Cl1 Fr2 H1 O1 (P2_1/m, #11) by ML-r2SCAN+rVV10 -> hole mass 6.0 m_e
ZrN on AlAs(001) by ML-r2SCAN -> interface energy 1.38 J/m²
Cs6 Pd1 Se2 Te3 W1 (P-1, #2), Vac_Se by ML-HSE06 (remark: further charges may be stable) -> transition level above valence band (0/-1) 1.79 eV
amorphous Hf52Al48 oxynitride with 47% N by ML-r2SCAN (remark: a learned potential made the glass) -> static dielectric constant 17.2